ML estimates for possibly hypothetical materials

ML-r²SCAN shifted to the HSE06 gap run on HfZnPN (R-3m) finished: refractive index at long wavelengths = 3.24
ML-r²SCAN+U+rVV10 run on KMn3O6 (Cmcm) finished: net moment = 0.000 μB/atom
ML-r2SCAN run on zircon-type dysprosium orthovanadate finished: vibrational free energy (200 K) = 60.4 meV/atom
ML-r2SCAN run on SrCaCu4Ge2Pd2 (Fmmm) finished: Debye temperature = 283 K
ML-r2SCAN run on Tl4ZnCdSn3F14 (P21/c) finished: hole density of states mass = 4.1 m_e
ML-r2SCAN run on La3Sn7 (Cmmm) finished: resistivity times mean free path along best axis = 19.7 ×10⁻¹⁶ Ω m²
ML-r²SCAN+rVV10 run on Y4Bi2C (I4/mmm) finished: density = 7.11 g/cm³
ML-r2SCAN run on Si3Mo12W (Ibam) finished: vibrational free energy (1000 K) = -314 meV/atom
ML-r²SCAN, of the electrons alone, at long wavelengths run on Li3Ca3Bi2As3O15 (P31c) finished: refractive index = 1.88
ML-r2SCAN run on Ca2La15ScV8Cu4 (R3m) finished: bulk over shear modulus = 2.50
ML-r2SCAN run on Hf3MgNb10N5 (Cmcm) finished: mean sound speed = 3.63 km/s
ML-r2SCAN run on PtIn3Ga3Cu2 (P-62m) finished: rms Fermi velocity = 9.6 ×10⁵ m/s
ML-r²SCAN+rVV10 shifted to the HSE06 gap run on BaBNO5 (P-4m2) finished: birefringence at 589 nm = 0.101
ML-r2SCAN run on Rb2Li4AsP (Pmm2) finished: predicted least direct gap = 1.29 eV
ML-r²SCAN shifted to the HSE06 gap run on K2TiO2(O2) (C2/c) finished: onset of direct absorption at 1 per μm = 5.27 eV
ML-r2SCAN run on Ni7Co4 (P-6m2) finished: width of hyperbolic range = 0.000 eV
ML-r²SCAN+U run on Ti3La2O9(11-4) surface (C2/c) finished: tensile surface stress averaged over directions = 0.90 N/m
ML-r²SCAN+SOC run on C5H5Cl2N3 (Pbcn) finished: valence spin splitting coefficient α = 0.0000 eV Å
ML-r²SCAN+U and HSE06 run on SrPbFeNbO6 (Pc) finished: largest clamped film e31f = 1.95 C/m²
ML-r2SCAN run on CoGaSn2 (Im-3m) finished: universal anisotropy index = 0.75
ML-r2SCAN run on Ir2ZrGa (Pmma) finished: Poisson ratio = 0.329
ML-r2SCAN run on Ba3SrAl9Zn16Ag11 (P3) finished: interband ε2 (0.75 eV) = 68
ML-r2SCAN run on La3Mg (Immm) finished: resistivity times mean free path = 16.0 ×10⁻¹⁶ Ω m²
ML-r2SCAN run on Li2ZnIn2S5 (Cm) finished: gap slope with pressure = 57 meV/GPa